β-Al0.75In0.25GaO3–β-(Al0.25Ga0.75)2O3 heterointerface on β-AlIn0.25Ga0.75O3(−201) by an ML model of a dielectric-dependent hybrid + SOC (remark: this method failed a lab check) => valence band offset ΔE_v (positive if lower in β-Al0.5Ga1.5O3) 0.09 eV
Pd(111) on GaPO4(01−12) (berlinite structure) by ML-r²SCAN+rVV10 with HSE06 band edges => electron injection barrier 2.86 eV
P-4m2 InGaP2(001) [zincblende (100)] on P63mc ZnS(10-10) [4H polytype] by ML-r²SCAN+rVV10 with HSE06 band edges => valence band offset ΔE_v (positive if lower in ZnS) 1.01 eV
trigonal Ni7Ti3 in P-3 by ML-DFT-HSE06 => estimated electronic band gap 0.00 eV
Pd4Au3In in I4/mmm by ML-DFT-r2SCAN => E_form -0.31 eV/atom
orthorhombic Se2Pd3Si(111) in Pmm2 by an ML model of the study of adsorption in HSE06+D4 (starting from r²SCAN's structures) => N* adsorption energy ΔE_ads (hybrid DFT, HSE06+D4) 0.69 eV
IrN on amorphous ZrO2 by ML-DFT-r2SCAN (remark: a learned potential made the glass) => unrelaxed work of adhesion 2.08 J/m2
film of cubic BAs(111)B on cubic Si(111), coincidence cell 3 by ML-r²SCAN+rVV10 (remark: this method failed a lab check) => ideal work of separation 2.42 J/m2